Estimates, from a fitted model

For each compound: ML-estimated band-gap energy [eV]; ML-estimated enthalpy of formation [eV/atom]; ML-estimated bulk modulus [GPa]; ML-estimated mean atomic volume [Å³ per atom]; ML-estimated Debye temperature [K]
Cd3Bi2S2Br0.03Cl7.97 | 3.1 -1.0 30 25.4 170
Cd8Sb5As3O25 | 3.4 -1.5 90 13.96 310
Na2CdV3.84P0.16O12 | 2.7 -2.3 53 14.13 380
SrHfB2O6 | 6.3 -3.3 110 12.01 450
LiCdAs | 0.60 -0.55 52 20.2 300
Cd0.2As0.192Ag0.4In2.208Te4 | 0.65 -0.35 29 33.7 160
Gd3CrO6Cl3 | 2.2 -2.9 80 16.18 300
LiInBrN | 2.9 -0.8 50 18.81 280
MgGeAs2 (magnesium germanium arsenide) | 1.5 -0.34 63 24.3 300
KLa4.95Ce0.05C2Cl10 | 2.5 -2.3 39 26.7 220
Sr2SmInSe5 | 2.3 -1.8 46 27.9 220
GaAs0.97Bi0.03 | 1.2 -0.39 73 22.9 330
EuTl4Se3 | 0.9 -0.8 32 29.3 130
Ga2NiSe4 | 1.2 -0.66 39 22.4 220
Ag0.5Cu2.5PS4 | 2.4 -0.36 90 18.18 310
Y0.1Al0.9N | 5.1 -1.6 180 11.05 790
SrScAgS3 | 2.3 -1.8 64 21.2 290
Gd2TiCdO6 | 3.7 -3.2 150 12.79 410
Ti(WO4)2 | 3.4 -2.5 79 16.56 340
P21/m Zr0.73Ti0.27S3 | 1.6 -1.5 46 20.0 310
TbTlS2 | 2.0 -1.7 48 26.0 210
Nd4Ge3Se6O6 | 2.4 -2.2 69 20.0 260
Al0.48Ga0.52P | 2.4 -0.65 90 20.4 470
Ca2VCrO6 | 1.8 -2.9 140 11.26 590
NaCeSe3 | 1.6 -1.6 35 27.2 190
Bi0.9Er0.1TaO4 | 3.4 -2.4 110 13.47 340
K5Sb3Ge | 0.9 -0.49 17 36.5 170
Cu3Si2S5 | 2.8 -0.61 90 17.74 360
LaCr2SbO6 | 2.0 -2.5 150 11.82 480
Nd1.62La0.38Zr2O7 | 4.9 -3.8 160 13.94 500
CaI4O12Pd | 1.9 -0.74 35 15.36 240
Na2PdN2 | 1.1 -0.15 57 14.06 360